Approximate values from a learned model for known or invented materials (not simulated directly):

Fe2Si3F3 [P1] by ML-r2SCAN+U -> second-order elastic constant C66 35 GPa
Ti6GaTe [P4/mmm] by ML-r²SCAN -> second-order elastic constant C66 78 GPa
Ti2Ni2GeSb [I-42d] by ML-r²SCAN -> second-order elastic constant C66 82 GPa
V2CoGe2 [C2/m] by ML-r²SCAN -> second-order elastic constant C66 100 GPa